Output of a DFT surrogate for real and hypothetical materials (not calculations).

ML-DFT-r2SCAN gives Ag3Sc (I4/mmm) a plasma frequency of 4.65 eV.
ML-DFT-r2SCAN gives amorphous In–Ge–Se (20 at.% In, 39 at.% Ge and 41 at.% Se) (remark: a learned potential made the glass) a static dielectric constant of 25.9.